These notes report only estimates from a machine-learned model of what the named methods would give, not calculations or measurements. Some random noise has been added.

Question: For the P-on-O substitution as a nearest neighbour of S on the O sublattice in monoclinic HfO2, what is the binding energy (separated minus paired, all defects neutral) in surrogate HSE06? Answer: 0.64 eV.
Property: dopant segregation energy (best interface site relative to the semiconductor interior, negative if the interface is preferred); system: an extra Sc atom between lattice sites located at the Si(001)/ZrIr2 boundary (remark: an idealized interface); surrogate r2SCAN value: -2.3 eV.
The surrogate r2SCAN result for the relaxed separation work (lower of the values for leaving the impurity on the film or on the substrate) of Rh(111) on rock salt-type TiN(001) with Ti impurities at 3.4e14 cm⁻² between them (remark: not checked against measurements) is 2.4 J/m².
The surrogate r2SCAN number for the work of separation of Rh(111) bonded to rock salt-type VN(001) with an amount of H equivalent to 0.19 ML in between (remark: not checked against measurements) is 1.58 J/m2.
